Estimates only: a machine-learned model predicted what each named method would give, and no value below is a calculation or measurement. Some random noise has been added.

For the minimum segregation energy (interface minus semiconductor interior, at the most favourable site) of the Ir/Si(110) interface with an interstitial S atom (remark: an idealized interface), estimated r2SCAN yields 0.1 eV.
The estimated r2SCAN data give the solute segregation energy (energy with the dopant at its preferred interface site less that with it in the semiconductor) for an interface between Re (hcp) and Si(110) containing Be at a site normally held by Si (remark: an idealized interface) as -2.8 eV.
Estimated r2SCAN puts the interface segregation energy (referenced to the dopant inside the semiconductor, negative if the best interface site attracts it) for a single Be atom replacing Si at the interface of Nb3Ge on Si(001) (remark: an idealized interface) at -1.9 eV.
Based on estimated r2SCAN, the dopant segregation energy (best interface site relative to the semiconductor interior, negative if the interface is preferred) for Ga substituting for Si at the plane of contact between Mo and Si(001) (remark: an idealized interface) is estimated at -0.8 eV.
The interface segregation energy (referenced to the dopant inside the semiconductor, negative if the best interface site attracts it) that estimated r2SCAN assigns to an extra H atom between lattice sites at the interface between ZrGe and Ge(111) (remark: an idealized interface) is -0.90 eV.
Using estimated r2SCAN, we find that the segregation energy (minimum dopant energy over interface sites minus its energy within the semiconductor) for the Ru (hcp)/Ge(110) interface with Mg substituting for Ge (remark: an idealized interface) is about -2.3 eV.
Next is Se at a site normally held by Si sitting between the TiAl2 film and the Si(110) surface (remark: an idealized interface), where estimated r2SCAN puts the bulk-to-interface segregation energy at -2.21 eV.
At the estimated r2SCAN level, the interface segregation energy for one Ag atom in an interstitial position at the interface that Ge(001) forms with PdIn (remark: an idealized interface) is -2.1 eV.
Estimated interface segregation energy (referenced to the dopant inside the semiconductor, negative if the best interface site attracts it) for an interface between WB2 and Si(111) containing one S atom in place of a host Si atom (remark: an idealized interface) (estimated r2SCAN): -2.1 eV.
Turning to the Te_Si substitutional defect at the junction of HfIr3 and SiGe(110) (remark: an idealized interface), the estimated r2SCAN interface segregation energy (lowest-energy interface site minus semiconductor bulk site) amounts to -2.36 eV.
The estimated r2SCAN data give the segregation energy (best interface site versus semiconductor bulk, negative values favour pile-up) for a substitutional Se atom at the buried interface of Ca (fcc)-covered SiGe(110) (remark: an idealized interface) as -2.75 eV.
Property: best-site segregation energy; system: an interface between TaGe2 and Si(110) containing an interstitial Mo atom (remark: an idealized interface); estimated r2SCAN value: -2.7 eV.
In the case of an interface between amorphous Y2O3 and Si(001) containing an extra Pt atom between lattice sites (remark: an idealized interface; a learned potential made the glass), the segregation energy from estimated r2SCAN is -1.15 eV.
